Machine-learning estimates, not calculations

1. Imm2 Cu2SnTe3(010) on I4/mcm Ta2B(001): ML-r2SCAN+rVV10 ideal work of separation 2.53 J/m²
2. film of Mg₃NF₃(100) on rhombohedral GeTe(11-20): ML-r2SCAN+rVV10 ideal work of separation 0.37 J/m²
3. film of NbGa₃(112) on BaAg₅(11-21): ML-r2SCAN+rVV10 ideal work of separation 1.98 J/m²
4. Im-3m Nb(110) on Im-3m Cr(100): ML-r2SCAN+rVV10 ideal work of separation 3.31 J/m²
5. film of Cr₂AlC(0001) on ZrAl₃(001): ML-r2SCAN+rVV10 ideal work of separation 4.53 J/m²
6. P63/mcm Zr5Si3(0001) on Fm-3m PtIn2(111): ML-r2SCAN+rVV10 ideal work of separation 3.18 J/m²
7. film of TiTc(110) on Ra(100): ML-r2SCAN+rVV10 ideal work of separation 1.49 J/m²
8. film of MoSe₂(0001) on AgCuS(010): ML-r2SCAN+rVV10 ideal work of separation 0.27 J/m²
9. film of hexagonal Co(0001) on BaMg₂As₂(0001): ML-r2SCAN+rVV10 (remark: this method failed a lab check: work of separation) ideal work of separation 1.45 J/m²
10. film of Ta₂B(001) on NbIr(101): ML-r2SCAN+rVV10 ideal work of separation 5.03 J/m²
11. P63/mmc Ti(0001) on Pnma Ca2Si(011): ML-r2SCAN+rVV10 (remark: this method failed a lab check: work of separation) ideal work of separation 1.97 J/m²
12. film of Cu(110) on Cu₃Al(100): ML-r2SCAN+rVV10 ideal work of separation 2.98 J/m²
13. film of MgIn₂S₄(100) on BaHI(001): ML-r2SCAN+rVV10 ideal work of separation 0.23 J/m²
14. Sr(001) on Ti-ended Ti5Si3(10−11) (Mn5Si3 structure): ML-r2SCAN+rVV10 (remark: this method has passed no lab check, and failed one on pairs that react) ideal work of separation 1.68 J/m²
15. film of NaBr(100) on CuInTe₂(001): ML-r2SCAN+rVV10 ideal work of separation 0.13 J/m²
16. film of Cu(100) on MnTe(10-10): ML-r2SCAN+rVV10 (remark: this method failed a lab check: work of separation) ideal work of separation 1.21 J/m²
17. film of CuMnAs(001) on TiB(001): ML-r2SCAN+rVV10 ideal work of separation 3.84 J/m²
18. MoSi-ended A15-structured Mo₃Si(001)–TiN(001) interface: ML-r2SCAN+rVV10 (remark: this method has passed no lab check, and failed one on pairs that react) ideal work of separation 2.25 J/m²
19. Pnma LaYO3(001) on P4/nmm AgLaOS(102): ML-r2SCAN+rVV10 ideal work of separation 1.03 J/m²
20. film of ScB₂(10-11) on TaB₂(10-12): ML-r2SCAN+rVV10 ideal work of separation 3.14 J/m²
21. film of PbSe(100) on ThSe₂(100): ML-r2SCAN+rVV10 ideal work of separation 0.26 J/m²
22. film of Cr₃C₂(100) on ThTe(110): ML-r2SCAN+rVV10 ideal work of separation 3.46 J/m²
23. P-62m Pd2Si(0001) on Fm-3m Cs2GeF6(111): ML-r2SCAN+rVV10 (remark: this method failed a lab check: work of separation) ideal work of separation 0.36 J/m²
24. film of Sb₂Te(0001) on Cu₃Ge(100): ML-r2SCAN+rVV10 ideal work of separation 1.02 J/m²
25. R-3m TlBiS2(01-12) on Pnma YCuS2(100): ML-r2SCAN+rVV10 ideal work of separation 0.62 J/m²
26. F-43m GaP(110) on Cc Cu2SnS3(010): ML-r2SCAN+rVV10 ideal work of separation 1.73 J/m²
27. film of MgO₂H₂(0001) on LiBr(100): ML-r2SCAN+rVV10 ideal work of separation 0.26 J/m²
28. film of CdBr₂(0001) on MgAl₂C₂(0001): ML-r2SCAN+rVV10 ideal work of separation 0.3 J/m²
29. film of TmTl(110) on Cu₂HgGeS₄(001): ML-r2SCAN+rVV10 (remark: this method failed a lab check: work of separation) ideal work of separation 2.08 J/m²
30. film of MoSi₂(110) on MnPt(110): ML-r2SCAN+rVV10 ideal work of separation 3.68 J/m²
31. rutile-structured ZnF₂(110)–Ta(110) interface: ML-r2SCAN+rVV10 (remark: this method failed a lab check: a work of adhesion's change between two substrates) ideal work of separation 1.44 J/m²
32. film of Th(111) on ScCl₃(0001): ML-r2SCAN+rVV10 (remark: this method failed a lab check: work of separation) ideal work of separation 0.54 J/m²